* cobaltous oxide (CoO) (space group P2<sub>1</sub>/c), (10-1)-oriented surface, from the bulk band edges: ML-HSE06 ionization energy 5.34 eV
* Y<sub>6</sub>Al<sub>3</sub>S<sub>14</sub> (space group P3), Al hopping between interstitial positions, path: the easiest: ML-r2SCAN on a learned potential's paths activation energy for migration 1.00 eV
* largely disordered GdIr/Al<sub>2</sub>O<sub>3</sub> gate stack: ML-r2SCAN (remark: a learned potential made the glass) ideal work of separation with unrelaxed surfaces 3.63 J/m^2
* K<sub>2</sub>BaNp<sub>2</sub>S<sub>7</sub> (space group I4/mmm): ML-r2SCAN+rVV10 effective mass of electrons 5.1 m0
* 1L PdS<sub>2</sub>/Cu<sub>3</sub>Au(111) interface: ML-r2SCAN+rVV10 with HSE06 band edges (remark: this method failed a lab check) n-type Schottky barrier height 0.53 eV
* YHf<sub>2</sub>Sc<sub>3</sub>Cu<sub>2</sub>O<sub>12</sub> (space group P2<sub>1</sub>/c): ML-r2SCAN ΔE<sub>f</sub> -3.20 eV atom⁻¹
* GaN/In<sub>0.7</sub>Ti<sub>0.3</sub>ON<sub>0.43</sub> interface: ML-r2SCAN with hybrid band edges (remark: a learned potential made the glass; this method failed a lab check) conduction band offset (In<sub>0.7</sub>Ti<sub>0.3</sub>O<sub>1</sub>N<sub>0.43</sub> relative to GaN) -0.93 eV
* BAs(110) contacted by Ti<sub>5</sub>Si<sub>3</sub>(10-10): ML-r2SCAN+rVV10 with HSE06 band edges (remark: this method failed a lab check) n-type Schottky barrier height 1.26 eV